Predictions of a model fitted to DFT (not simulated directly).

We ran ML-r2SCAN shifted to the HSE06 gap on TiAg₂SeO₂ (Pm, monoclinic) and found that its direct absorption onset at α = 10 μm⁻¹ is 2.76 eV.

When FeSn₄ intermetallic (P4/mmm, tetragonal) is calculated with ML-DFT-r2SCAN, the smallest eigenvalue of the unscreened plasma frequency tensor is 4.07 eV.

We ran ML-DFT-HSE06 on Li₂PtCl₆ (lithium platinum chloride) (R-3, rhombohedral) and found that its bandgap calculated with spin–orbit coupling (SOC) is 3.40 eV.

We ran ML-DFT-r2SCAN on SrPd₂In₃ intermetallic (Cmcm, orthorhombic) and found that its imaginary part of the interband dielectric function at 1.25 eV is 21.8.

When P4bm Ba2TiSi2O8(100) on Fm-3m Au(111) is calculated with ML-r2SCAN+rVV10, the d_min (film–substrate) is 2.23 Å.

We ran ML-DFT-r2SCAN on Te₁₅As₄ (I-43d, cubic) and found that its first moment of the normalized phonon density of states is 98 1/cm.

When the In₀.₈₇₅Al₀.₁₂₅As₀.₁₈₇₅P₀.₈₁₂₅/InP₀.₆₂₅As₀.₃₇₅ heterojunction, coherently strained to (110)-oriented In₀.₆₈₇₅Al₀.₃₁₂₅As is calculated with ML-HSE06+SOC, the estimated band gap E_g of InAs₀.₃₇₅P₀.₆₂₅ is 0.93 eV.

We ran ML-DFT-r2SCAN on SrCu₁₀Pd₂ intermetallic (Fmmm, orthorhombic) and found that its mean atomic volume is 14.0 Å³/atom.

We ran ML-DFT-r2SCAN on Y₄Mg₃Te (yttrium magnesium telluride) (P4/mmm, tetragonal) and found that its imaginary part of the interband dielectric function at 3 eV is 9.7.

When Ba₂Al₁₈In₂Ga₇Co₃ (P3m1, trigonal) is calculated with ML-DFT-r2SCAN, the spontaneous magnetization is 0.020 T.

When SrHfMoS₆ (strontium hafnium molybdenum sulfide) (P312, trigonal) is calculated with ML-r2SCAN+SOC, the spin-orbit-induced spin splitting in the valence band is 10.05 meV.

We ran ML-DFT-r2SCAN on Ti3ZnNi17Sn3 (P4/mmm) and found that its elastic stiffness C13 is 156 GPa.